Surrogate-model predictions

Within surrogate HSE06, Re at a Si site next to an extra, interstitial Na atom in α-quartz SiO2 is found to have a defect-pair binding energy for Re_Si(0) + Na_i(-1) → Re_Si–Na_i(-1) of 1.99 eV.